Estimated by a model fitted to DFT

[ML-predicted r2SCAN+rVV10] Fd-3m LaPt2(110) on Ibam V6Si5(011): ideal work of separation = 2.99 J/m^2